amorphous La32Ta26Al21Hf21 oxide was studied in ML-r2SCAN (remark: a learned potential made the glass), where its static k value equals 18.8. amorphous Si-Al-Y-O (cation ratio Si:Al:Y = 43:33:24) was studied in ML-r²SCAN with HSE06's shift (remark: a learned potential made the glass; this method failed a lab check), where its estimated Tauc gap equals 6.40 eV. Within ML-r²SCAN+rVV10 with HSE06 band edges, Rh(111) on top of polar orthorhombic hafnia-structured ZrO2(210) is found to have a Φ_Bn of 2.53 eV. Within ML-HSE06, In2CaF8 (C2/m, monoclinic) is found to have an electronic contribution to the dielectric constant of 2.19.